Output of a DFT surrogate for real and hypothetical materials.

With ML-r2SCAN+rVV10, we obtain for a $\mathrm{V_{S}}$ (q = 0) center in CsEuTiS$_4$ in P2$_1$2$_1$2$_1$, orthorhombic (S-rich chemical potentials) a ΔE$_f$ without atomic relaxation of 2.57 eV.

With ML-r²SCAN, we obtain for a neutral La vacancy in La5SeS5 in C2/m (La-rich) a ΔE$_f$ without atomic relaxation of 2.98 eV.

With ML-r²SCAN, we obtain for a $\mathrm{V_{Ac}}$ (q = 0) center in Ac$_{10}$Si$_8$O$_3$ in P6/mmm, hexagonal (Ac-rich chemical potentials) a ΔE$_f$ without atomic relaxation of 2.94 eV.

Calculations on a neutral S vacancy in CaCoOS in Cmcm (S-rich) with ML-r²SCAN yield a ΔE$_f$ without atomic relaxation of 4.24 eV.

With ML-r²SCAN, we obtain for a neutral W vacancy in Ti4W3N in R-3m (W-rich) a ΔE$_f$ without atomic relaxation of 2.95 eV.

With ML-r²SCAN, we obtain for a $\mathrm{V_{Rh}}$ (q = 0) center in La$_6$RhPt$_2$ in P2$_1$/c, monoclinic (Rh-rich chemical potentials) a ΔE$_f$ without atomic relaxation of 2.46 eV.

Calculations on a $\mathrm{V_{Ca}}$ (q = 0) center in Ca$_2$Fe$_3$Si in P6$_3$/mmc, hexagonal (Ca-rich chemical potentials) with ML-r²SCAN yield a ΔE$_f$ without atomic relaxation of 2.12 eV.

Calculations on a $\mathrm{V_{O}}$ (q = 0) center in Y$_2$Zr$_2$O$_7$ in P2$_1$, monoclinic (O-rich chemical potentials) with ML-r²SCAN yield a ΔE$_f$ without atomic relaxation of 6.8 eV.